Machine-learning estimates for possibly hypothetical materials (not first-principles results):

compound; symmetry; functional; remark; highest Γ-point phonon frequency [1/cm]
monoclinic TcSnO4; P2/m, #10; ML-r2SCAN+U; without LO-TO splitting; 763
orthorhombic Zn11LiB6H2O18F3; Pmn21, #31; ML-DFT-r2SCAN; without LO-TO splitting; 2417
triclinic Be3MgHf7Se18; P-1, #2; ML-DFT-r2SCAN; without LO-TO splitting; 480
monoclinic PdNb2O6; C2/m, #12; ML-r2SCAN+U+rVV10; without LO-TO splitting; 839
ZnMn4S8; R-3m; ML-r2SCAN+U; without LO-TO splitting; 345
Pr2Ti3O9; C2; ML-DFT-HSE06; without LO-TO splitting; 851
orthorhombic KLiN2H4; Pnma, #62; ML-r2SCAN+rVV10; without LO-TO splitting; 3537
Pb4GeTi3O12; I4mm; ML-r2SCANh; without LO-TO splitting; 834
orthorhombic Mg3K2Se4; C222, #21; ML-r2SCAN+rVV10; without LO-TO splitting; 355
rhombohedral PtZnCa3O6; R-3c, #167; ML-DFT-r2SCAN; without LO-TO splitting; 663
rhombohedral Cd2HgO3; R-3m, #166; ML-DFT-r2SCAN; without LO-TO splitting; 636
tetragonal MgBi2O4; P4/ncc, #130; ML-r2SCANh; without LO-TO splitting; 674